{"formula": "Na2CdI4", "sg": "P2/m, no. 10", "case": "(111)-oriented surface", "xc": "ML-r2SCAN+rVV10", "surface energy [J/m²]": 0.2}